Estimates for ideal, clean interfaces

* R-3m Bi(01-15) on P63/mmc C(0001): ML-r2SCAN+rVV10 work of separation 0.28 J/m²
* Ta$_6$S(001)/BaAg$_5$(11$\bar{2}$1): ML-r2SCAN+rVV10 work of separation 2.62 J/m²
* Pm-3m BaSnO3(110) on R-3m NaInSe2(01-12): ML-r2SCAN+rVV10 work of separation 0.71 J/m²
* Ce(111) on SiO2(101) (α-cristobalite structure): ML-r2SCAN+rVV10 (remark: this method failed a lab check: a work of adhesion's change between two substrates) work of separation 0.6 J/m²